Calculated results with some random noise added

compound & space group & system & theory & remark & result \\
\hline
orthorhombic NiSi & - & Ag_Ni with a neighbouring V_Ni & approximate r2SCAN & - & migration energy (in all three dimensions) 2.99 eV \\
α-Al2O3 & - & vacancy on the O site beside Ga substituting for Al & approximate HSE06 & - & (+2/0) level measured from the valence band maximum 3.42 eV \\
BN & F-43m & C on N's site next to a vacancy of B & approximate HSE06 & C_N–v_B can rearrange into a lower defect & thermodynamic charge transition level (-1/-2) from the valence band 2.97 eV \\
diamond-cubic Ge & Fd-3m & nearest-neighbor pair of substitutional Si on the Ge sublattice and substitutional C on the Ge sublattice & approximate HSE06 & - & charge-neutral pair binding energy -0.06 eV \\
Si2N2O & Cmc21 & complex of a single O atom replacing N and one H atom in an interstitial position at nearest-neighbour separation & approximate HSE06 & O_N–H_i(+2) is lower with its parts further apart & +2/0 thermodynamic level below the CBM 4.97 eV \\
bixbyite In2O3 & - & Mg_In-V_In complex & approximate HSE06 & the host may rearrange around v_In(+1) & binding energy (positive if they attract) (Mg_In(-1) + v_In(+1) → Mg_In–v_In(0)) 0.98 eV \\
4H-SiC & - & Sc on Si's site next to Sc on Si's site & approximate HSE06 & - & position of the 0/-1 level above the VBM 0.07 eV \\
GaSb & - & interstitial S in charge state 0, zinc-blende & approximate r2SCAN & The final single points moved r2SCAN's barrier by -0.23 eV, so it depends on the k-points, or on which electronic state a run finds & migration barrier (in all three dimensions) 0.29 eV \\
A-La2O3 & - & Al on La's site next to Sr on La's site & approximate HSE06 & - & pair binding energy (Al_La(0) + Sr_La(-1) → Al_La–Sr_La(-1)) 0.21 eV \\
GeO2 & P3121 & In(i) in charge state +3, α-quartz & approximate r2SCAN & - & diffusion barrier (along [0 0 1]) 0.29 eV \\
fluorite CaF2 & - & H(i) with charge -1 & approximate HSE06 & - & migration barrier (in all three dimensions) 0.68 eV \\
SiGe, ordered as zinc blende (the real alloy is random) & - & Sn_Ge-V_Si complex & approximate HSE06 & Sn_Ge(0) can rearrange into a lower defect & charge-conserving binding energy for Sn_Ge(0) + v_Si(+1) → Sn_Ge–v_Si(+1) 1.15 eV \\
wurtzite AlN & - & substitutional Ga on the Al sublattice next to a V_N vacancy & approximate HSE06 & - & reaction energy gain for Ga_Al(0) + v_N(0) → Ga_Al–v_N(0) 0.69 eV \\
Hf0.5Zr0.5O2 in hafnia's polar orthorhombic form, with Hf and Zr in alternate (001) planes & - & complex of an Al atom occupying a Zr site and C in place of one O atom & approximate HSE06 & - & transition level above valence band (+3/0) 3.34 eV \\
hafnon, HfSiO4 & - & Co on interstitial sites with charge +1, unpaired electrons: 2 & approximate HSE06 & By the program's test, r2SCAN's top is a crossing of two electronic states, and not a smooth saddle & rate-limiting migration barrier (along [0 0 1]) 0.6 eV \\
polar orthorhombic HfO2 & - & interstitial Au atom in charge state +3 & approximate r2SCAN & - & migration enthalpy (along [0 0 1]) 2.32 eV \\
CuAu-I ordered InGaAs2 & - & vacant In site and one Sn atom in place of a host In atom on neighbouring sites, an ordered alloy & approximate HSE06 & Sn_In–v_In can rearrange into a lower defect; at or just beyond a band edge in HSE06 & +1/0 ionization level above the VBM -0.11 eV \\
monoclinic ZrO2 & P21/c & La on Zr's site next to Ti on Zr's site & approximate HSE06 & - & binding energy associated with La_Zr(0) + Ti_Zr(0) → La_Zr–Ti_Zr(0) 0.72 eV \\
TiN & - & interstitial B, rock-salt & approximate r2SCAN & - & migration barrier (in all three dimensions) 1.24 eV \\
ZnO & - & C on interstitial sites with charge +4, wurtzite & approximate HSE06 & - & migration energy (within the (0 0 1) plane) 1.51 eV \\
InGaZnO4 & P2/m & Al_Zn-Li_Zn complex, an ordered alloy & approximate HSE06 & - & neutral-state association energy 3.1 eV \\
ZB GaAs & - & Si_As substitutional defect immediately neighbouring a single O atom replacing As & approximate HSE06 & the host may rearrange around O_As–Si_As(-2); the host may rearrange around O_As(-1) & binding energy evaluated at the conduction band's bottom -0.3 eV \\
fcc Au & - & Mn on the Au site paired with a Au vacancy & approximate r2SCAN & - & activation energy for migration (in all three dimensions) 0.73 eV \\
zinc-blende CdTe & - & complex of Ag replacing a Cd atom and a Te vacancy & approximate HSE06 & - & binding energy of the pair in charge state -1 -0.28 eV \\
diamond & - & Si on the C site beside substitutional Si on the C sublattice & approximate HSE06 & - & fixed-charge binding energy for Si_C(0) + Si_C(0) + h⁺ → Si_C–Si_C(+1) -2.7 eV \\
C-type Y2O3 & - & interstitial O next to interstitial O & approximate HSE06 & - & pair binding energy (O_i(+1) + O_i(+1) → O_i–O_i(+2)) 0.26 eV \\
rhombohedral LaAlO3 & - & O vacancy & approximate HSE06 & - & location of ε(+2/+1) above the valence band edge 4.09 eV \\
Si-I & - & C on Si's site next to interstitial Na & approximate HSE06 & - & energy released by the reaction C_Si(0) + Na_i(+1) → C_Si–Na_i(+1) -0.55 eV \\
Cu2O & Pn-3m & Au migration by the interstitial mechanism, cuprite, charge -1 & approximate r2SCAN & The lowest form's or the saddle's largest moves, in the smaller cell and then in HSE06, add up to over 0.8 Å, so HSE06's value is less sure & rate-limiting migration barrier (in all three dimensions) 0.95 eV \\
wurtzite GaN & - & Fe in place of one Ga atom beside an Al atom occupying a Ga site & approximate HSE06 & - & 0/-1 thermodynamic level (from VBM) 2.54 eV \\
2H-WSe2 & - & Cl at a Se site next to a missing Se atom & approximate HSE06 & - & binding energy (positive if they attract) (Cl_Se(0) + v_Se(-1) → Cl_Se–v_Se(-1)) 0.67 eV \\
2H-MoS2 & - & F on S's site next to P on S's site & approximate HSE06 & - & binding energy for E_F pinned at the conduction band's bottom -0.42 eV \\